# Approximate values from a learned model (not first-principles results)

Calculations on tetragonal niobium oxide (Nb2O5) in I4/mmm with ML-r2SCAN meta-GGA yield an electron polaron binding energy E_p of 151 meV.
Calculations on orthorhombic strontium praseodymium titanium oxide (SrPr2Ti3O10) in Cmcm with ML-r2SCAN meta-GGA yield an electron polaron binding energy E_p of 193 meV.
Calculations on cubic silver gold sulfide (AgAu5S8) in F-43m with ML-r2SCAN meta-GGA yield an electron polaron binding energy E_p of 0 meV.
With ML-r2SCAN meta-GGA, we obtain for Zn2HfO4 in Pnma an electron polaron binding energy E_p of 106 meV.